Estimated by a model fitted to DFT

ZrO2 [P42/nmc], Mo_Zr + V_Zr complex in the -2 charge state, tetragonal
functional: estimated r2SCAN
migration enthalpy: 3.23 eV

CaF2 [Fm-3m], interstitial H next to interstitial vanadium (V, which isn't a vacancy)
functional: ML-predicted HSE06
complex binding energy (Hᵢ⁺ + vanadiumᵢ²⁺ → (Hᵢ–vanadiumᵢ)³⁺, positive = bound): -0.85 eV

Y2O3 [Ia-3], Cu migration by the interstitial mechanism, bixbyite, charge +2
functional: ML-estimated HSE06
migration barrier: 0.93 eV

monoclinic HfO2, Mo in place of one Hf atom paired with a P atom occupying a Hf site
functional: ML-HSE06
remark: shallow levels aren't counted
transition level above valence band (-3/-4): 5.31 eV

HfZrO4 [Pc], Na atom occupying a Zr site beside a La_Zr substitution, an ordered alloy
functional: ML-estimated HSE06
remark: shallow levels aren't counted
+1/0 ionization level above the VBM: 0.6 eV

zinc-blende CdTe [F-43m], N_Te-S_Te complex
functional: surrogate HSE06
neutral complex dissociation energy: -0.01 eV

beta-Ga2O3, Cu on Ga's site next to P on Ga's site
functional: ML-predicted HSE06
binding energy (positive if they attract) (Fermi level at mid-gap): 1.17 eV

ZrSiO4, S substituting O and migrating via a O vacancy in the +2 charge state, zircon-type
functional: surrogate HSE06
rate-limiting migration barrier: 2.46 eV